# Surrogate-model predictions for known or invented materials

formula; space group; system; functional; result
CuGaIrMn (100); I-4m2; -; ML-RPBE; RPBE-calculated adsorption energy E_ads for CO -1.47 eV
Gd (10-11); P6_3/mmc; -; an ML model of the study of adsorption in HSE06 (starting from r2SCAN's structures); DFT-HSE06 adsorption energy of atomic hydrogen -1.07 eV
Zr3Pt2N2; R-3m; (0001) surface; ML-RPBE; RPBE-calculated adsorption energy E_ads for CO -0.67 eV
Ag3CrS8Ti3 (01-18); R-3m; -; an ML model of the study of adsorption in HSE06+D4 (starting from r2SCAN+rVV10's structures); CO adsorption energy (HSE06+D4) -0.77 eV
Cu3Ge (010); Pnma; -; ML-RPBE; RPBE-calculated carbon adsorption energy ΔE_C* 3.55 eV
Fe3NiP8 (101); P2/m; -; ML-RPBE; RPBE-calculated hydrogen adsorption energy ΔE_H* -0.26 eV
BGdNi2 (001); Pmma; -; ML-r²SCAN; r²SCAN ΔE_ads(H) -0.76 eV
Ca2SbTe (0001); P-3m1; -; ML-RPBE; RPBE-calculated oxygen adsorption energy ΔE_O* 0.03 eV
Au2Sn (01-11); P-3m1; -; ML-RPBE; RPBE-calculated nitrogen adsorption energy ΔE_N* 1.92 eV
Sc2ZrN3; I4/mmm; (105) surface; ML-r²SCAN; ΔE_ads(OOH) at the r²SCAN level 1.91 eV
MgMnPt2 (111); Fm-3m; -; an ML model of the study of adsorption in HSE06 (starting from r2SCAN+rVV10's structures); CO adsorption energy (HSE06) -1.29 eV
CCoInY2 (111); P4/mmm; -; an ML model of the study of adsorption in HSE06 (starting from r2SCAN+rVV10's structures); CO adsorption energy (HSE06) -2.09 eV
B3ISc (0001); P3m1; -; ML-RPBE; RPBE-calculated adsorption energy E_ads for OH 0.87 eV
Ca2N2Zn (001); I4/mmm; -; an ML model of the study of adsorption in HSE06+D4 (starting from r2SCAN's structures); HSE06-D4 Ead of F -0.94 eV
InPd2Zr4 (211); Fd-3m; -; ML-RPBE; RPBE-calculated adsorption energy E_ads for OOH 1.65 eV
AlNiPd (0001); P-62m; -; ML-RPBE; RPBE-calculated oxygen adsorption energy ΔE_O* -0.19 eV
CoNi2Ti (170); Cmcm; -; ML-RPBE; RPBE-calculated oxygen adsorption energy ΔE_O* -1.18 eV
Al2Ge2Sr (12-33); P-3m1; -; an ML model of the study of adsorption in HSE06 (starting from r2SCAN's structures); DFT-HSE06 adsorption energy of atomic hydrogen 0.02 eV
Al4O26Re2V3W3 (110); Pc; -; ML-RPBE; RPBE-calculated hydrogen adsorption energy ΔE_H* -0.66 eV
Fe5Pd2Rh4 (201); Cmmm; -; ML-RPBE; RPBE-calculated nitrogen adsorption energy ΔE_N* -0.12 eV
Al3C4Mo2 (100); P4mm; -; an ML model of the study of adsorption in HSE06 (starting from r2SCAN's structures); DFT-HSE06 adsorption energy of atomic oxygen -1.35 eV
AgAlY (120); Pmm2; -; an ML model of the study of adsorption in HSE06+D4 (starting from r2SCAN's structures); HSE06-D4 Ead of O -2.75 eV
In8Cu7Te15; Pm; (210) surface; ML-RPBE; RPBE-calculated hydrogen adsorption energy ΔE_H* -0.02 eV
Ag2PdF4; P21/c; (210) surface; ML-r²SCAN; r²SCAN ΔE_ads(H) -0.53 eV